Surrogate-model predictions for materials that may not exist:

I4/mmm SrGa4(101) on Fm-3m GeTe(111)
functional: ML-r²SCAN+rVV10 with HSE06 band edges
remark: this method failed a lab check
Schottky barrier height for electrons: 0.24 eV

Im-3m Mo(110) on Pm-3m KHgF3(100)
functional: ML-r²SCAN+rVV10 with HSE06 band edges
remark: this method failed a lab check
Schottky barrier height for electrons: -0.11 eV

I4/mmm In(110) on Fm-3m SrO(100)
functional: ML-r²SCAN+rVV10 with HSE06 band edges
remark: this method failed a lab check
Schottky barrier height for electrons: 1.74 eV

P63/mmc Ti2InN(0001) on P63/mmc BaAgP(11-20), fit 2
functional: ML-r²SCAN+rVV10 with HSE06 band edges
remark: this method failed a lab check
Schottky barrier height for electrons: 0.17 eV

Pm-3m ScRh3(111) on R-3c Al2O3(0001)
functional: ML-r²SCAN+rVV10 with HSE06 band edges
remark: this method failed a lab check
Schottky barrier height for electrons: 4.30 eV

film of AlB2-type YSi<sub>2</sub>(10-10) on cubic SiGe(110), fit 2
functional: ML-r²SCAN+rVV10 with HSE06 band edges
remark: this method failed a lab check
Schottky barrier height for electrons: 0.69 eV

film of L12 NbRh<sub>3</sub>(110) on cubic SiGe(110)
functional: ML-r²SCAN+rVV10 with HSE06 band edges
remark: this method failed a lab check
Schottky barrier height for electrons: 0.86 eV

film of hexagonal LiPd(10-10) on monoclinic ScTaO<sub>4</sub>(010)
functional: ML-r²SCAN+rVV10 with HSE06 band edges
remark: this method failed a lab check
Schottky barrier height for electrons: 1.39 eV

I4/mmm TiAl3(101) on F-43m BAs(110)
functional: ML-r²SCAN+rVV10 with HSE06 band edges
remark: this method failed a lab check
Schottky barrier height for electrons: 1.23 eV

film of hexagonal Ti(10-10) on hexagonal BeO(10-10)
functional: ML-r²SCAN+rVV10 with HSE06 band edges
remark: this method failed a lab check
Schottky barrier height for electrons: 4.47 eV

film of hexagonal NbB<sub>2</sub>(0001) on orthorhombic BiVO<sub>4</sub>(010)
functional: ML-r²SCAN+rVV10 with HSE06 band edges
remark: this method failed a lab check
Schottky barrier height for electrons: 0.43 eV

film of hexagonal NbN(10-10) on tetragonal Ba<sub>2</sub>SnO<sub>4</sub>(001)
functional: ML-r²SCAN+rVV10 with HSE06 band edges
remark: this method failed a lab check
Schottky barrier height for electrons: 2.36 eV